Estimated by a model fitted to DFT

ML-r2SCAN+rVV10 gives a SrMg (100)/RbN3 (001) stack (remark: this method failed a lab check: work of separation) a work of separation of 0.67 J/m². ML-r2SCAN+rVV10 predicts that a TaRu (110)/Ta4N5 (100) stack has a work of separation of 4.1 J/m². ML-r2SCAN+rVV10 gives an AlInN2 (010) [wurtzite (10-10)]/CdP2 (010) stack a work of separation of 1.11 J/m². ML-r2SCAN+rVV10 predicts that a Na4OI2 (001)/BaNiF6 (10-10) stack has a work of separation of 0.46 J/m². ML-r2SCAN+rVV10 predicts that P-6m2 WC(10-10) on F-43m NiMnSb(110) has a work of separation of 3.14 J/m². ML-r2SCAN+rVV10 predicts that a Hf (10-10)/hexagonal C (0001) stack has a work of separation of 1.1 J/m². ML-r2SCAN+rVV10 predicts that Pd(001) on NbO(110) (niobium monoxide structure) (remark: this method has passed no lab check, and failed one on pairs that react) has a work of separation of 3.64 J/m². ML-r2SCAN+rVV10 predicts that a FeRh (111)/Hf (0001) stack has a work of separation of 4.14 J/m².